Calculated results with some random noise added

We ran approximate DFT-HSE06 on a nitrogen vacancy complexed with interstitial hydrogen in wurtzite AlN (space group P63mc) and found that its (0/−) defect level above the top of the valence band is 4.69 eV. We ran approximate DFT-HSE06 on an yttrium atom occupying a zirconium lattice site complexed with interstitial hydrogen in monoclinic ZrO2 and found that its (0/2−) defect level above the top of the valence band is 3.72 eV. We ran approximate DFT-HSE06 on a calcium atom occupying an aluminum lattice site complexed with a lanthanum atom occupying an aluminum lattice site in α-Al2O3 (remark: the host may rearrange around Ca_Al–La_Al(+1)) and found that its (+/0) defect level above the top of the valence band is 1.16 eV. When a zinc divacancy in wurtzite ZnO (space group P63mc) is calculated with approximate DFT-HSE06 (remark: the host may rearrange around v_Zn–v_Zn(0); the host may rearrange around v_Zn–v_Zn(-1)), the (0/−) defect level above the top of the valence band is 0.85 eV. When a zirconium vacancy in ordered Hf0.5Zr0.5O2 (space group Pc) (ordered alloy structure) is calculated with approximate DFT-HSE06 (remark: v_Zr can rearrange into a lower defect), the (2−/4−) defect level above the top of the valence band is 2.25 eV. We ran approximate DFT-HSE06 on a lanthanum atom occupying a calcium lattice site complexed with an oxygen atom occupying a fluorine lattice site in alpha-CaF2 and found that its (+/0) defect level above the top of the valence band is 2.85 eV. When a lanthanum atom occupying a hafnium lattice site complexed with an oxygen vacancy in zircon-type HfSiO4 is calculated with approximate DFT-HSE06, the (−/2−) defect level above the top of the valence band is 6.47 eV. We ran approximate DFT-HSE06 on a beryllium atom occupying a gallium lattice site in monoclinic Ga2O3 and found that its (0/−) defect level above the top of the valence band is 0.92 eV. We ran approximate DFT-HSE06 on a carbon atom occupying a nitrogen lattice site complexed with a carbon atom occupying a nitrogen lattice site in beta-Si3N4 and found that its (0/2−) defect level above the top of the valence band is 3.26 eV. We ran approximate DFT-HSE06 on substitutional aluminum in cubic diamond (C) and found that its (+/0) defect level above the top of the valence band is 0.14 eV. When interstitial hydrogen complexed with interstitial hydrogen in B1 MgO is calculated with approximate DFT-HSE06, the (2+/0) defect level above the top of the valence band is 3.44 eV. When a beryllium atom occupying a boron lattice site in hexagonal BN is calculated with approximate DFT-HSE06, the (0/−) defect level above the top of the valence band is 0.76 eV. When a nitrogen atom occupying an oxygen lattice site complexed with a phosphorus atom occupying a silicon lattice site in zircon-type ZrSiO4 is calculated with approximate DFT-HSE06 (remark: the host may rearrange around N_O–P_Si(+3)), the (3+/2+) defect level above the top of the valence band is 0.38 eV. We ran approximate DFT-HSE06 on a nitrogen atom occupying an oxygen lattice site complexed with a scandium atom occupying a hafnium lattice site in monoclinic HfO2 (remark: N_O–Sc_Hf(+4) has rearranged away from the named sites; N_O–Sc_Hf(+3) has rearranged away from the named sites) and found that its (4+/3+) defect level above the top of the valence band is 0.92 eV. When a nitrogen atom occupying an oxygen lattice site complexed with a silicon atom occupying a scandium lattice site in cubic Sc2O3 (space group Ia-3) is calculated with approximate DFT-HSE06, the (+/0) defect level above the top of the valence band is 2.2 eV. When a tin atom occupying a gallium lattice site complexed with an arsenic vacancy in zinc-blende GaAs (space group F-43m) is calculated with approximate DFT-HSE06 (remark: Sn_Ga–v_As can rearrange into a lower defect), the (2+/0) defect level above the top of the valence band is 0.97 eV.